1. Sr(001) on HfC(110) (rock salt structure): ML-r2SCAN+rVV10 (remark: this method failed a lab check) work of interfacial separation per unit area 2.45 J m⁻²